Estimates, from a fitted model

For each compound: ML-estimated elastic modulus E [GPa]; ML-estimated melting point [K]; ML-estimated formation enthalpy [eV/atom]; ML-estimated α_L [×10⁻⁶ K⁻¹]
P₄PbN₂O₁₂: 50.0 810 -1.8 15.2
TbV₆Sb₆: 133 1586 -0.37 11.8
Gd2Mn3.09Ge3.91: 139 1496 -0.58 15.2
BFe₃Sb: 187 1399 -0.11 11.3
Ag₀.₅Rh₀.₅: 152 1529 0.19 12.0
CuH₆BrC₂: 18.2 404 -0.14 27.3
DyH₆K₆O₄: 33.7 918 -1.3 27.2
Nd₃Pd₁.₃₄Sn₂.₁Zn₄.₉: 102 1314 -0.68 15.4